Estimates, from a fitted model

Columns: ML-estimated C11 [gigapascals]; ML-estimated melting point T_m [kelvins]; ML-estimated bulk modulus [GPa]; ML-estimated hardness [HV]; ML-estimated coefficient of thermal conductivity [W/(cm K)]
CoSr3F9, 109 1300 65 292 0.016
SiBe2Se4, 91 1500 65 456 0.065
CdTl2I4, 22.4 610 13.6 44.8 0.0030
Fe0.17Cu0.83, 173 1100 138 314 0.60
Cu0.522Fe0.058Ir0.12Sn0.3, 192 1100 132 478 0.18
Ta1.75Ru0.25, 318 2700 216 502 0.23
V0.71Fe0.29, 341 1800 203 750 0.28
ZnNiAu2, 208 1200 161 250 0.61